Estimated by a model fitted to DFT

Mo5Si3(110) grown on Mn2Au(103) by ML-predicted r²SCAN+rVV10 => ideal work of separation 3.21 J m⁻²
Nb(110) grown on InGaN2(110) [wurtzite (10-10)] by ML-predicted r²SCAN+rVV10 (remark: this method failed a lab check: work of separation) => ideal work of separation 3.06 J m⁻²